According to ML-r²SCAN+rVV10 and r²SCAN, CuInSe$_4$Sn (I$\bar{4}$, No. 82) has a total infrared intensity of 946 km/mol. At the ML-r²SCAN+rVV10 and HSE06 level, TiOBr2 (Immm) shows a total infrared intensity of 6390 km/mol. At the ML-r2SCAN meta-GGA level, cryolite-type AlH$_6$Na$_3$ shows a total infrared intensity of 14276 km/mol. According to ML-r²SCAN+rVV10 and r²SCAN, Bi$_3$Te$_6$Y (P2$_1$/m, No. 11) has a total infrared intensity of 2893 km/mol. According to ML-r2SCAN meta-GGA, F$_5$FrHf (Cmce, No. 64) has a total infrared intensity of 1897 km/mol. According to ML-r²SCAN+rVV10 and r²SCAN, Al$_4$Cu$_2$Ga$_2$Sb$_3$Te$_5$ (R$\bar{3}$c, No. 167) has a total infrared intensity of 2572 km/mol. At the ML-r2SCAN meta-GGA level, BaMg$_2$O$_3$ (Immm, No. 71) shows a total infrared intensity of 3650 km/mol. At the ML-r2SCAN meta-GGA level, Hg$_2$MgS$_3$ (Imm2, No. 44) shows a total infrared intensity of 2183 km/mol.